Rough figures, taken from calculations and perturbed at random

We ran approximate r2SCAN on Ca_int in the +2 charge state in AlN (wurtzite) and found that its migration barrier (within the (0 0 1) plane) is 0.72 eV.